Estimated by a model fitted to DFT

Formula; Theory; Remark; Work of separation [J/m²]
AgMg(110) on top of Mo-terminated Mo3Si(001) (A15 structure); ML-predicted r²SCAN+rVV10; this method has passed no lab check, and failed one on pairs that react; 2.3
I-42d AgAlTe2(110) on Pnma PbCl2(100); ML-predicted r²SCAN+rVV10; -; 0.5
BaSnF6(11-20) on a PrCuS2(001) substrate; ML-predicted r²SCAN+rVV10; -; 0.6
Co2Si(001) on a SrCaSi(100) substrate; ML-predicted r²SCAN+rVV10; this method failed a lab check: work of separation; 1.7